Machine-learning estimates, not calculations

| formula | method | remark | interface separation energy [J/m²] |
|---|---|---|---|
| AgIn5Se8(001) [P-42m] with a GaSb(100) [F-43m] overlayer | ML-estimated r2SCAN+rVV10 | - | 0.6 |
| KAuO2(010) [Pmmm] with a LaPd3(100) [Pm-3m] overlayer | ML-estimated r2SCAN+rVV10 | this method failed a lab check: work of separation | 0.4 |
| LaLuO3(001) [Pnma] with a CrSBr(001) [Pmmn] overlayer | ML-estimated r2SCAN+rVV10 | - | 0.4 |
| TaB2(0001) [P6/mmm] with a TbHg(111) [Pm-3m] overlayer | ML-estimated r2SCAN+rVV10 | - | 3.8 |
| HfO2(100) [P4_2/nmc] with a MgTe2O5(001) [Pbcn] overlayer | ML-estimated r2SCAN+rVV10 | - | 0.8 |
| Fm-3m BaS(100) on Pmc21 ScAlN2(010) [wurtzite (10-10)] | ML-estimated r2SCAN+rVV10 | - | 0.9 |
| BaAgSb(0001) [P6_3/mmc] with a MoO2(101) [P4_2/mnm] overlayer | ML-estimated r2SCAN+rVV10 | this method failed a lab check: work of separation | 0.9 |
| TaB(111) [Cmcm] with a Pd(100) [Fm-3m] overlayer | ML-estimated r2SCAN+rVV10 | - | 5 |